ML estimates for known or invented materials

* V2GaC(0001) (P63/mmc)/AlSb(100) (F-43m) stack, lattice match 4: ML-r2SCAN+rVV10 with HSE06 band edges (remark: this method failed a lab check) barrier height ΦBn 1.09 eV
* P4/mmm NbRu(101) on P21/c Ba2Bi2O5(100): ML-r2SCAN+rVV10 with HSE06 band edges (remark: this method failed a lab check) barrier height ΦBn 0.62 eV
* Mo3Te4(01-12) (R-3)/ZrSiO4(110) (I41/amd) stack: ML-r2SCAN+rVV10 with HSE06 band edges (remark: this method failed a lab check) barrier height ΦBn 2.46 eV
* I4/mmm SrGa4(112) on P63mc BeO(10-10): ML-r2SCAN+rVV10 with HSE06 band edges (remark: this method failed a lab check) barrier height ΦBn 4.59 eV